# Output of a DFT surrogate for known or invented materials

ML-r2SCAN+rVV10 with HSE06 band edges run on ZrSiS/single-layer WSe2 contact (remark: this method failed a lab check) finished: Schottky barrier Φn = 1.35 eV
ML-r2SCAN+rVV10 with HSE06 band edges run on Ti2CCl2/single-layer GaS contact (remark: this method failed a lab check) finished: Schottky barrier Φn = 1.10 eV
ML-r2SCAN+rVV10 with HSE06 band edges run on V(110)/single-layer PtTe2 contact (remark: this method failed a lab check) finished: Schottky barrier Φn = 1.06 eV
ML-r2SCAN+rVV10 with HSE06 band edges run on Ir(110)/single-layer HfSe2 contact (remark: this method failed a lab check) finished: Schottky barrier Φn = 0.42 eV
ML-r2SCAN+rVV10 with HSE06 band edges run on Mo(111)/single-layer SnS contact (remark: this method failed a lab check) finished: Schottky barrier Φn = 0.75 eV
ML-r2SCAN+rVV10 with HSE06 band edges run on monolayer WSSe (Se side down) on Zn(10-10) (remark: this method failed a lab check) finished: Schottky barrier Φn = 1.03 eV
ML-r2SCAN+rVV10 with HSE06 band edges run on monolayer SnS2 on TaC(100) (remark: this method failed a lab check) finished: Schottky barrier Φn = 0.14 eV
ML-r2SCAN+rVV10 with HSE06 band edges run on Cu(100)/single-layer α-In2Se3 (octahedral In down) contact (remark: this method failed a lab check) finished: Schottky barrier Φn = -0.44 eV
ML-r2SCAN+rVV10 with HSE06 band edges run on Pb(100)/single-layer TiS3 contact (remark: this method failed a lab check) finished: Schottky barrier Φn = 0.20 eV
ML-r2SCAN+rVV10 with HSE06 band edges run on monolayer h-BN on Ag(111) (remark: this method failed a lab check) finished: Schottky barrier Φn = 2.67 eV
ML-r2SCAN+rVV10 with HSE06 band edges run on TaC(100)/single-layer SnS contact (remark: this method failed a lab check) finished: Schottky barrier Φn = 0.54 eV
ML-r2SCAN+rVV10 with HSE06 band edges run on Co(10-10)/single-layer MoSi2N4 contact (remark: this method failed a lab check) finished: Schottky barrier Φn = 0.05 eV
ML-r2SCAN+rVV10 with HSE06 band edges run on monolayer PdSe2 on Fe(110) (remark: this method failed a lab check) finished: Schottky barrier Φn = 1.09 eV
ML-r2SCAN+rVV10 with HSE06 band edges run on RhTe2/single-layer GeS contact (remark: this method failed a lab check) finished: Schottky barrier Φn = 1.71 eV
ML-r2SCAN+rVV10 with HSE06 band edges run on TiN(100)/single-layer ZrNCl contact (remark: this method failed a lab check) finished: Schottky barrier Φn = -0.04 eV
ML-r2SCAN+rVV10 with HSE06 band edges run on Tl(10-10)/single-layer GaS contact (remark: this method failed a lab check) finished: Schottky barrier Φn = 0.36 eV
ML-r2SCAN+rVV10 with HSE06 band edges run on monolayer WSSe (Se side down) on Al(110) (remark: this method failed a lab check) finished: Schottky barrier Φn = 0.69 eV
ML-r2SCAN+rVV10 with HSE06 band edges run on Ag(110)/single-layer WSSe (Se side down) contact (remark: this method failed a lab check) finished: Schottky barrier Φn = 0.64 eV
ML-r2SCAN+rVV10 with HSE06 band edges run on Sb(0001)/single-layer WS2 contact (remark: this method failed a lab check) finished: Schottky barrier Φn = 0.40 eV
ML-r2SCAN+rVV10 with HSE06 band edges run on monolayer SnS on Cr(110) (remark: this method failed a lab check) finished: Schottky barrier Φn = 0.96 eV
ML-r2SCAN+rVV10 with HSE06 band edges run on RuO2(110)/single-layer SnSe contact (remark: this method failed a lab check) finished: Schottky barrier Φn = 0.99 eV
ML-r2SCAN+rVV10 with HSE06 band edges run on monolayer HfS2 on Ru(0001) (remark: this method failed a lab check) finished: Schottky barrier Φn = 0.41 eV
ML-r2SCAN+rVV10 with HSE06 band edges run on monolayer PtSe2 on PtTe (remark: this method failed a lab check) finished: Schottky barrier Φn = 0.84 eV
ML-r2SCAN+rVV10 with HSE06 band edges run on In(001)/single-layer TiS3 contact (remark: this method failed a lab check) finished: Schottky barrier Φn = 0.19 eV
ML-r2SCAN+rVV10 with HSE06 band edges run on RuAl(110)/single-layer SnO contact (remark: this method failed a lab check) finished: Schottky barrier Φn = 1.87 eV
ML-r2SCAN+rVV10 with HSE06 band edges run on Ta(111)/single-layer ZrNCl contact (remark: this method failed a lab check) finished: Schottky barrier Φn = -0.14 eV
ML-r2SCAN+rVV10 with HSE06 band edges run on VTe2/single-layer BiOBr contact (remark: this method failed a lab check) finished: Schottky barrier Φn = -0.01 eV
ML-r2SCAN+rVV10 with HSE06 band edges run on Bi(01-12)/single-layer phosphorene contact (remark: this method failed a lab check) finished: Schottky barrier Φn = 0.48 eV
ML-r2SCAN+rVV10 with HSE06 band edges run on monolayer PtS2 on Cr(100) (remark: this method failed a lab check) finished: Schottky barrier Φn = 1.89 eV
ML-r2SCAN+rVV10 with HSE06 band edges run on NbSe2/single-layer HfS2 contact (remark: this method failed a lab check) finished: Schottky barrier Φn = 0.83 eV
ML-r2SCAN+rVV10 with HSE06 band edges run on monolayer arsenene on Cd(10-10) (remark: this method failed a lab check) finished: Schottky barrier Φn = 0.61 eV
ML-r2SCAN+rVV10 with HSE06 band edges run on Cu(110)/single-layer SnS2 contact (remark: this method failed a lab check) finished: Schottky barrier Φn = 0.56 eV